Machine-learning estimates, not calculations

R3m NiS(11-20) on P6/mmm LaZn5(0001) by ML-predicted r²SCAN+rVV10 => work of separation (WoS) 1.95 J/m²